Estimated by a model fitted to DFT

With estimated HSE, we obtain for the Cl–Hf complex (Cl_O–Hf_Al) in theta-aluminum(III) oxide (remark: shallow levels aren't counted) a (2+/+) charge transition level above the VBM of 4.71 eV.
With estimated HSE, we obtain for the Ta–Li complex (Ta_Hf–Liᵢ) in o-hafnium(IV) oxide in Pca2₁ (remark: shallow levels aren't counted) a (+/0) charge transition level above the VBM of 4.84 eV.
With estimated HSE, we obtain for the Sc–Y complex (Sc_Si–Y_Si) in sinoite (disilicon dinitride oxide) (remark: shallow levels aren't counted) a (0/-) charge transition level above the VBM of 1.28 eV.
With ML-HSE, we obtain for the Na–P complex (Na_Zr–P_O) in baddeleyite (zirconium(IV) oxide) (remark: shallow levels aren't counted) a (6+/4+) charge transition level above the VBM of 1.06 eV.
With ML-estimated HSE, we obtain for the Mg–Sc complex (Mg_Si–Sc_Si) in low quartz (silicon(IV) oxide) (remark: shallow levels aren't counted) a (0/-) charge transition level above the VBM of 2.41 eV.
With surrogate HSE, we obtain for the Cl–Cr complex (Clᵢ–Crᵢ) in elemental silicon-I (remark: shallow levels aren't counted) a (2+/+) charge transition level above the VBM of 0.28 eV.
With ML-estimated HSE, we obtain for Sc on In's site next to Si on O's site in bixbyite In2O3 in Ia-3 (remark: shallow levels aren't counted) a (6+/4+) charge transition level above the VBM of 1.4 eV.
With ML-predicted HSE, we obtain for the C–Mn complex (Cᵢ–Mnᵢ) in 4H-carborundum (remark: shallow levels aren't counted) a (0/-) charge transition level above the VBM of 2.5 eV.
With ML-predicted HSE, we obtain for the Y–vacancy complex (Y_Hf–Vac_Hf) in monoclinic ordered Hf₀.₅Zr₀.₅O₂ in Pc (ordered alloy structure) (remark: shallow levels aren't counted) a (+/0) charge transition level above the VBM of 0.74 eV.